Machine-learning estimates, not calculations

{"formula": "P6/mmm YCu5(10-10) on Immm Nb3B4(001)", "xc": "ML-estimated r2SCAN+rVV10", "ideal work of separation (W_sep) [J m⁻²]": 3.74}
{"formula": "monoclinic zirconia (111)/cubic germanium (100) interface", "xc": "ML-estimated r2SCAN+rVV10", "ideal work of separation (W_sep) [J m⁻²]": 0.79}
{"formula": "Pm-3m Ti3InN(111) on I-4 Ti3Ge(101)", "xc": "ML-estimated r2SCAN+rVV10", "ideal work of separation (W_sep) [J m⁻²]": 3.64}
{"formula": "film of Pt3Sn (111) on strontium oxide (110) (rock salt type)", "xc": "ML-estimated r2SCAN+rVV10", "remark": "this method failed a lab check: a work of adhesion's change between two substrates", "separation work [J m⁻²]": 1.61}
{"formula": "R-3m PtCoO2(01-12) on Im-3m Na(110)", "xc": "ML-estimated r2SCAN+rVV10", "ideal work of separation (W_sep) [J m⁻²]": 1.59}
{"formula": "cubic NdMg2 (100)/orthorhombic nickel monosilicide (111) interface", "xc": "ML-estimated r2SCAN+rVV10", "ideal work of separation (W_sep) [J m⁻²]": 3.05}
{"formula": "trigonal lithium hexafluorozirconate (10-10)/orthorhombic SrSi6N8 (100) interface", "xc": "ML-estimated r2SCAN+rVV10", "ideal work of separation (W_sep) [J m⁻²]": 1.71}
{"formula": "Pnma TcP3(100) on P63mc AlN(10-10)", "xc": "ML-estimated r2SCAN+rVV10", "ideal work of separation (W_sep) [J m⁻²]": 2.32}
{"formula": "cubic Sr3SnO (100)/hexagonal magnesium (0001) interface", "xc": "ML-estimated r2SCAN+rVV10", "ideal work of separation (W_sep) [J m⁻²]": 1.01}
{"formula": "Fm-3m VN(100) on P-3m1 MgBe2N2(10-11)", "xc": "ML-estimated r2SCAN+rVV10", "remark": "this method failed a lab check: work of separation", "ideal work of separation (W_sep) [J m⁻²]": 1.63}
{"formula": "cubic PrCd (111)/tetragonal platinum manganese (101) interface", "xc": "ML-estimated r2SCAN+rVV10", "ideal work of separation (W_sep) [J m⁻²]": 2.8}
{"formula": "rhombohedral rhodium trifluoride (01-12)/monoclinic tantalum pentoxide (100) interface", "xc": "ML-estimated r2SCAN+rVV10", "ideal work of separation (W_sep) [J m⁻²]": 1.47}
{"formula": "cubic aluminum (100)/cubic TmTl (100) interface", "xc": "ML-estimated r2SCAN+rVV10", "ideal work of separation (W_sep) [J m⁻²]": 2.34}
{"formula": "orthorhombic V3B4 (112)/orthorhombic lead bromide (001) interface", "xc": "ML-estimated r2SCAN+rVV10", "remark": "this method failed a lab check: work of separation", "ideal work of separation (W_sep) [J m⁻²]": 0.74}
{"formula": "cubic zinc telluride (110)/orthorhombic GaO2H (100) interface", "xc": "ML-estimated r2SCAN+rVV10", "ideal work of separation (W_sep) [J m⁻²]": 0.49}
{"formula": "Pm-3m MgAu(110) on R3m MoS2(0001)", "xc": "ML-estimated r2SCAN+rVV10", "remark": "this method failed a lab check: work of separation", "ideal work of separation (W_sep) [J m⁻²]": 0.62}